Neural-network predictions for materials that may not exist (not calculations):

[ML-r²SCAN+rVV10] NaLiPbCl4 (Imma): shear modulus = 7.9 GPa
[ML-DFT (r2SCAN)] Al2O3–largely disordered Mg interface (remark: a learned potential made the glass): unrelaxed work of adhesion = 1.93 J/m^2